Estimated by a model fitted to DFT

ML-predicted r2SCAN+rVV10 run on I4/mmm In(001) on a Pnma Ba₃GeO(010) substrate (remark: this method failed a lab check: work of separation) finished: interfacial work of separation = 1.03 J/m^2
ML-predicted r2SCAN+rVV10 run on I4̄3d Cu₁₅Si₄(110) on a Fm3̄m Li₂S(110) substrate (remark: this method failed a lab check: work of separation) finished: interfacial work of separation = 1.08 J/m^2
ML-predicted r2SCAN+rVV10 run on P63/mmc Zn(0001) on R-3m RbLuO2(0001) (remark: this method failed a lab check: work of separation) finished: interfacial work of separation = 0.4 J/m^2
ML-predicted r2SCAN+rVV10 run on P4/mmm K₂PtCl₄(001) on a Pm3̄m RbCaF₃(100) substrate finished: interfacial work of separation = 0.46 J/m^2
ML-predicted r2SCAN+rVV10 run on Fd3̄m YPt₂(110) on a P6₃/mmc Ti(0001) substrate finished: interfacial work of separation = 4.42 J/m^2
ML-predicted r2SCAN+rVV10 run on P6₃/mmc Mo₂GaC(0001) on a R3̄ MgTiO₃(011̄2) substrate (remark: this method failed a lab check: work of separation) finished: interfacial work of separation = 2.3 J/m^2
ML-predicted r2SCAN+rVV10 run on I4/mmm OsAl₂(001) on a R3̄m RbHoSe₂(112̄0) substrate finished: interfacial work of separation = 0.98 J/m^2
ML-predicted r2SCAN+rVV10 run on Fm-3m PtSn2(110) on Cmcm ScGe(010) finished: interfacial work of separation = 1.6 J/m^2
ML-predicted r2SCAN+rVV10 run on Fm-3m Co2FeGa(100) on Pm-3m HfRu(100) finished: interfacial work of separation = 4.79 J/m^2
ML-predicted r2SCAN+rVV10 run on Cmcm TaB(111) on an I4₁/amd Sn(101) substrate finished: interfacial work of separation = 2.37 J/m^2
ML-predicted r2SCAN+rVV10 run on C2/m NbTe₂(101̄) on a Pnma Ni₂Ge(100) substrate finished: interfacial work of separation = 1.15 J/m^2
ML-predicted r2SCAN+rVV10 run on Pm-3n Mo3Si(100) on Pnma Pt2Ge3(201) finished: interfacial work of separation = 3.54 J/m^2
ML-predicted r2SCAN+rVV10 run on R3̄m Ti₈C₅(011̄2) on a P6/mmm AlB₂(101̄2) substrate finished: interfacial work of separation = 3.58 J/m^2
ML-predicted r2SCAN+rVV10 run on P4₂/mnm RuO₂(101) on an Im3̄m Ta(110) substrate finished: interfacial work of separation = 5.43 J/m^2
ML-predicted r2SCAN+rVV10 run on P6/mmm SrPd₅(101̄0) on a P6/mmm YbSi₂(112̄1) substrate finished: interfacial work of separation = 4.3 J/m^2
ML-predicted r2SCAN+rVV10 run on Pa-3 PdAs2(110) on P-6m2 WN(10-12) finished: interfacial work of separation = 3.22 J/m^2
ML-predicted r2SCAN+rVV10 run on I4/mmm In(101) on a P6₃/mcm Sc₅Ge₃(0001) substrate finished: interfacial work of separation = 2 J/m^2
ML-predicted r2SCAN+rVV10 run on I4/mmm In(101) on a Cmc2₁ Ge₂ON₂(110) substrate (remark: this method failed a lab check: work of separation) finished: interfacial work of separation = 1.47 J/m^2
ML-predicted r2SCAN+rVV10 run on Fm3̄m Co₂MnGe(100) on a R3̄m Al₄C₃(0001) substrate (remark: this method failed a lab check: work of separation) finished: interfacial work of separation = 2.72 J/m^2
ML-predicted r2SCAN+rVV10 run on Fm3̄m InTe(110) on an I4̄2m Cu₂CdGeTe₄(110) substrate (remark: this method failed a lab check: work of separation) finished: interfacial work of separation = 0.65 J/m^2
ML-predicted r2SCAN+rVV10 run on R3m GeTe(112̄0) on an Immm RbO(001) substrate finished: interfacial work of separation = 0.33 J/m^2
ML-predicted r2SCAN+rVV10 run on Pa3̄ CuS₂(100) on a Fm3̄m Pd(110) substrate finished: interfacial work of separation = 2.18 J/m^2
ML-predicted r2SCAN+rVV10 run on Pnma Co2Si(101) on Cmcm ScSi(010) finished: interfacial work of separation = 3.38 J/m^2
ML-predicted r2SCAN+rVV10 run on Pm3̄m SrTl(110) on a F4̄3m BAs(110) substrate (remark: this method failed a lab check: work of separation) finished: interfacial work of separation = 1.37 J/m^2